Surrogate-model predictions

trirutile ZnSb$_2$O$_6$(100)/cubic Ba$_2$MgWO$_6$(100) stack by estimated r²SCAN+rVV10 → work of separation per unit area 0.89 J m-2